# Approximate values from a learned model for possibly hypothetical materials

We ran ML-r2SCAN+rVV10 on amorphous Ge0.49Se0.22S0.19As0.1 (remark: a learned potential made the glass) and found that its density is 4.42 g/cm³. We ran ML-r2SCAN+rVV10 on C2F7O8P2Yb (space group Pm) and found that its shear modulus is 12.1 GPa. We ran ML-RPBE on the (110) surface of TlMgGa4O8 (space group F-43m) and found that its adsorption energy of H by RPBE is -1.04 eV. We ran ML-r²SCAN on Ti2RuO6 (space group P42/mnm) and found that its mean lattice thermal conductivity with one isotope of each element at 300 K by the Boltzmann equation in r2SCAN is 7.0 W/(m K). When In2Mg2Se5 (space group P-3m1) is calculated with ML-r²SCAN, the electronic permittivity by r2SCAN is 6.28. We ran ML-r²SCAN on Al6Ra4O13 (space group I-43m) and found that its bulk modulus is 90 GPa. We ran ML-HSE on C16H28N2O4 (space group P-1) and found that its predicted band gap is 5.25 eV. When the (10-10) surface of Y2ZrO (space group P63/mmc) is calculated with ML-r²SCAN, the surface energy is 1.12 J/m2. When a (0001) slab of Ta4AlS8 (space group P63/mmc) is calculated with an ML model of the study of adsorption in HSE06+D4 (starting from r2SCAN's structures), the adsorption energy of CO by HSE06+D4 is -1.22 eV. When CoAl(110) on Si2N2O(110) (sinoite structure) is calculated with ML-r2SCAN+rVV10 with HSE06 band edges, the electron barrier is 4.08 eV. When Ti2YNaGe2O10 (space group C2) is calculated with ML-r²SCAN, the electron effective mass is 2.27 m_e. We ran an ML model of a dielectric-dependent hybrid+SOC on the SrSnO3/Bi0.5Y0.5ScO3 heterojunction (substrate: K0.5Ag0.5NbO3(001)) (remark: this method failed a lab check) and found that its electron barrier from the first layer into the second is 1.40 eV. We ran ML-r²SCAN on a (001) slab of SnLi3As7 (space group P21/m) (from the bulk band edges) and found that its ionization potential is 4.19 eV. When a neutral Fe vacancy in Fe3O3S (space group R-3) (Fe-rich) is calculated with ML-r²SCAN, the formation energy is 1.09 eV. When Ni3Co3Cr2 (space group Pmmm) is calculated with ML-r²SCAN, the predicted band gap is 0.00 eV. We ran ML-HSE on LaAcO2Se (space group Cmc21) and found that its static dielectric constant is 16.8.